ML-r2SCAN+rVV10 predicts that rhombohedral La8GeAs3Te4 [R-3m, rhombohedral] has a reflectance (λ = 550 nm) of 28 %.

ML-DFT-r2SCAN gives Ti3Zn3CrAg [P3m1] a reflectance (λ = 550 nm) of 56 %.

ML-DFT-r2SCAN predicts that tetragonal Pd4CuAu4 [I4/mmm, tetragonal] has a reflectance (λ = 550 nm) of 58 %.

ML-DFT-r2SCAN predicts that tetragonal ordered Hf0.5Zr0.5Ir3 [P4/mmm, tetragonal] has a reflectance (λ = 550 nm) of 48 %.

ML-DFT-r2SCAN gives La2AuSi3 [Fmmm] a reflectance (λ = 550 nm) of 47 %.

ML-DFT-r2SCAN gives CaCo5Ge3 [Cmcm] a reflectance (λ = 550 nm) of 54 %.

ML-DFT-r2SCAN predicts that cubic CdCu3Ru4O12 [Im-3, cubic] has a reflectance (λ = 550 nm) of 27 %.

ML-DFT-r2SCAN predicts that tetragonal Ca2SrFe [P4mm, tetragonal] has a reflectance (λ = 550 nm) of 59 %.

ML-DFT-r2SCAN predicts that Ti14SiN6 [I-4m2] has a reflectance (λ = 550 nm) of 50 %.

ML-DFT-r2SCAN gives Ti4Rh5In [P21/m] a reflectance (λ = 550 nm) of 49 %.

ML-DFT-r2SCAN gives hexagonal Ti4GaAsN2 [P-6m2, hexagonal] a reflectance (λ = 550 nm) of 54 %.

ML-DFT-r2SCAN gives orthorhombic Ta3Ti3Mo2Pd24Pt [Amm2, orthorhombic] a reflectance (λ = 550 nm) of 61 %.

ML-DFT-r2SCAN predicts that trigonal NiPd2 [P-3m1, trigonal] has a reflectance (λ = 550 nm) of 67 %.

ML-DFT-r2SCAN gives orthorhombic Zr4ZnGa3 [Pmm2, orthorhombic] a reflectance (λ = 550 nm) of 40 %.

ML-DFT-r2SCAN predicts that Ca3Zn3Ag4Sn [Immm] has a reflectance (λ = 550 nm) of 72 %.

ML-DFT-r2SCAN predicts that orthorhombic In8Pd2PtRh2 [Pca2_1, orthorhombic] has a reflectance (λ = 550 nm) of 55 %.

ML-DFT-r2SCAN gives hexagonal ordered YAuGe0.5Si0.5 [P-6m2, hexagonal] a reflectance (λ = 550 nm) of 49 %.

ML-DFT-r2SCAN predicts that orthorhombic Ba4Sr3Ag18As6P [Amm2, orthorhombic] has a reflectance (λ = 550 nm) of 42 %.

ML-DFT-r2SCAN predicts that orthorhombic Rh2Nb [Pnma, orthorhombic] has a reflectance (λ = 550 nm) of 59 %.

ML-DFT-r2SCAN gives hexagonal Zr6MnSn2 [P-62m, hexagonal] a reflectance (λ = 550 nm) of 49 %.

ML-DFT-r2SCAN predicts that tetragonal Y2Fe4GeP3 [P4mm, tetragonal] has a reflectance (λ = 550 nm) of 45 %.

ML-DFT-r2SCAN gives trigonal Mn3V4Ir5Au [P3, trigonal] a reflectance (λ = 550 nm) of 60 %.

ML-DFT-r2SCAN predicts that triclinic V4Pt2CSi [P-1, triclinic] has a reflectance (λ = 550 nm) of 57 %.

ML-DFT-r2SCAN gives tetragonal V3Ga4 [I4/mmm, tetragonal] a reflectance (λ = 550 nm) of 52 %.